Approximate values: calculated results with some random noise added.

For PtS2 on WSeTe, the approximate r²SCAN+rVV10 with HSE06 band edges electron barrier from the lower sheet into the upper is -1.18 eV.
The short answer is that the approximate DFT-r2SCAN migration barrier (in all three dimensions) for Mnᵢ diffusion in rhombohedral lithium tantalate (q = +2, unpaired electrons: 5) is 2.81 eV.
For the segregation energy per defect of a Σ13(510) grain boundary in Mo with S for its roomy atom, approximate r²SCAN (VASP, on a learned potential's structure, cutoff ev: 450, mesh ang: 32, semicore: True) yields about -1.09 eV.
With the approximate HSE06 with spin–orbit coupling functional, the electron barrier from the first layer into the second for Si0.53125Ge0.46875/Si0.9375Sn0.0625 on Si(001) works out to about -0.14 eV.
